ML estimates for materials that may not exist:

formula  space group  functional  plasma frequency [eV]
LaCu2In2  C2/m  ML-DFT (r2SCAN)  4.47
HfCuAl  P-62m  ML-DFT (r2SCAN)  2.17
FeRh14Zn  Amm2  ML-DFT (r2SCAN)  3.57
Ca2NiSi2  P4/mbm  ML-DFT (r2SCAN)  3.13
Ba4MgZn3  P4/mmm  ML-DFT (r2SCAN)  3.73
Ca48NiSb16Pd7  P-62m  ML-DFT (r2SCAN)  1.21
SrNa3O4  Pm-3n  ML-DFT (r2SCAN)  1.57
Ta2Mn3Sn  P63/mmc  ML-DFT (r2SCAN)  1.80